Machine-learning estimates, not calculations

| Crystal | Functional | Remark | Result |
|---|---|---|---|
| film of PtAl (111) [P2₁3] on thallium bismuth sulfide (0001) [R3̄m] | ML-predicted r2SCAN+rVV10 | this method failed a lab check: work of separation | work of separation per unit area 1.15 J/m^2 |
| film of aluminum (111) [Fm3̄m] on niobium (110) [Im3̄m] | ML-predicted r2SCAN+rVV10 | - | work of separation per unit area 3.57 J/m^2 |
| P63/mcm Hf5Ge3(10-11) on I4/mmm Th2N2Te(103) | ML-predicted r2SCAN+rVV10 | this method failed a lab check: work of separation | work of separation per unit area 1.9 J/m^2 |
| film of PtAl (111) [P2₁3] on tantalum triselenide (101̄) [P2₁/m] | ML-predicted r2SCAN+rVV10 | - | work of separation per unit area 1.02 J/m^2 |
| film of Ni₂In₃ (011̄1) [P3̄m1] on CdZnTe₂ (001) [P4̄m2] [zincblende (100)] | ML-predicted r2SCAN+rVV10 | this method failed a lab check: work of separation | work of separation per unit area 0.92 J/m^2 |
| nickel (111)/ditantalum silicide (112) (CuAl2 structure) interface | ML-predicted r2SCAN+rVV10 | this method has passed no lab check, and failed one on pairs that react | interface separation energy 4.67 J/m^2 |
| P6222 NbGe2(0001) on I-42m Cu2CdSiTe4(001) | ML-predicted r2SCAN+rVV10 | this method failed a lab check: work of separation | work of separation per unit area 1.24 J/m^2 |
| film of CoGa (110) [Pm3̄m] on RbNdO₂ (101̄4) [R3̄m] | ML-predicted r2SCAN+rVV10 | this method failed a lab check: work of separation | work of separation per unit area 0.82 J/m^2 |